lanthanum yttrium telluride La3Y3Te8 (R-3, rhombohedral) by ML-r²SCAN+rVV10 (remark: without LO-TO splitting) → highest Γ-point phonon frequency 166 1/cm
Pb (111) coating on YPO4 (100) (zircon type) by ML-r²SCAN+rVV10 (remark: this method failed a lab check) → work of separation (WoS) 0.4 J m⁻²
Fm-3m LaP (100)/P-3m1 Ba3MgNb2O9 (01-11) junction by ML-r²SCAN+rVV10 (remark: this method failed a lab check) → work of interfacial separation 1.4 J m⁻²
amorphous Si59Ta16Ca13P12 oxide by ML-r²SCAN with HSE06's shift (remark: a learned potential made the glass; this method failed a lab check) → estimated band gap energy by the Tauc method 5.5 eV